Machine-learning estimates, not calculations

{"compound": "pyrochlore Bi2Ir2O7 (110)/cubic LaRh2 (110) interface", "method": "estimated r2SCAN+rVV10", "work of separation [J/m²]": 3.08}
{"compound": "fcc Pd (110)/tetragonal BiOBr (001) interface", "method": "estimated r2SCAN+rVV10", "remark": "this method failed a lab check: work of separation", "work of separation [J/m²]": 0.78}
{"compound": "P63/mmc Be(10-11) on Fd-3m Ge(110)", "method": "estimated r2SCAN+rVV10", "remark": "this method failed a lab check: work of separation", "work of separation [J/m²]": 2.04}
{"compound": "cubic PtSn2 (110)/tetragonal AgInSe2 (101) interface", "method": "estimated r2SCAN+rVV10", "remark": "this method failed a lab check: work of separation", "work of separation [J/m²]": 0.74}
{"compound": "P4/mmm FePt(101) on Im-3m Nb(100)", "method": "estimated r2SCAN+rVV10", "work of separation [J/m²]": 4.23}
{"compound": "tetragonal BaTiO3 (110)/Ruddlesden-Popper Ca3Ti2O7 (100) interface", "method": "estimated r2SCAN+rVV10", "work of separation [J/m²]": 0.73}
{"compound": "P63/mmc Ti2GaN(0001) on P63/mmc Zr2InN(0001)", "method": "estimated r2SCAN+rVV10", "work of separation [J/m²]": 4.24}
{"compound": "orthorhombic BaPd (010)/tetragonal AgGaS2 (110) interface", "method": "estimated r2SCAN+rVV10", "remark": "this method failed a lab check: work of separation", "work of separation [J/m²]": 1.17}